Machine-learning estimates for materials that may not exist (not calculations):

When Ba$_6$Pt$_3$Bi(013) surface [P2$_1$/m, no. 11] is calculated with ML-r2SCAN+rVV10, the specific surface energy is 0.5 J m-2.
When Sc$_2$Se [Pnnm, no. 58] is calculated with ML-PBEsol, the ΔE$_f$ is -1.1 eV atom⁻¹.
When LiMgSb [P63mc] (at 300 K) is calculated with ML-r²SCAN, the lattice thermal conductivity κ$_{pure}$ of isotopically pure material is 2.9 W/mK.
When CdInGaTe2S2 [C2] is calculated with ML-r2SCAN+rVV10, the electron effective mass m* is 0.20 m_e.
When In$_{35}$Ge$_{12}$Te$_{23}$Se$_{30}$ glass (at.%) is calculated with ML-r²SCAN (remark: a learned potential made the glass), the total dielectric constant (electronic + ionic) is 23.
We ran ML-r²SCAN on the (11-1) surface of CaLa2Th4In2O15 [C2] (from the bulk band edges) and found that its E$_{vac}$ − E$_{VBM}$ is 5.6 eV.
We ran ML-HSE06 on Cs$_3$CuBr$_5$(010) surface [Ibam, no. 72] (from the bulk band edges) and found that its E$_{vac}$ − E$_{VBM}$ is 6.0 eV.
We ran ML-r²SCAN on KCaCdAlS$_4$ [Pc, no. 7] and found that its static ε$_r$ is 9.
When Ba2SrF8 [Cm] is calculated with ML-r²SCAN (remark: without LO-TO splitting), the highest-frequency Γ mode without LO–TO splitting is 402 cm⁻¹.
When LaY(AsO4)2 [I-4] is calculated with ML-r²SCAN, the ΔE$_f$ is -2.6 eV atom⁻¹.
We ran ML-HSE06 + spin-orbit coupling on GaAs0.625Sb0.375/In0.375Al0.5625Ga0.0625As on In0.1875Ga0.8125As(110) (remark: this method failed a lab check) and found that its barrier height for electrons going from the first layer to the second layer is 0.1 eV.
When V$_\text{Ge}$ migration in Hf$_3$Ta$_2$Ge$_3$ [P6$_3$/mcm, no. 193] (path: the easiest) is calculated with ML-r2SCAN on a learned potential's paths, the migration energy is 2.0 eV.
When the selenium vacancy in ordered Ga$_{0.5}$Al$_{1.5}$Se$_3$ [R$\bar{3}$, no. 148] is calculated with ML-DD-RSH-CAM (remark: further charges may be stable), the E(0/+) - E$_{VBM}$ is 1.7 eV.
We ran ML-r2SCAN+rVV10 on the WS$_2$(0001) (P6$_3$/mmc)/CaCu$_2$O$_2$(100) (I4$_1$/amd) interface (remark: this method failed a lab check) and found that its work of separation W$_{sep}$ is 0.6 J m-2.
When Ba$_3$Sr$_3$Pt$_2$N$_6$O [I4/mmm, no. 139] is calculated with ML-r²SCAN, the Drude plasma energy ħΩ_p is 1.7 eV.
We ran ML-HSE06 + spin-orbit coupling on the HgCdS (Hg fraction 0.0625)/AlAs heterojunction, (110) orientation, at the in-plane lattice constant of GaAs (remark: this method failed a lab check) and found that its barrier height for holes going from the first layer to the second layer is -0.9 eV.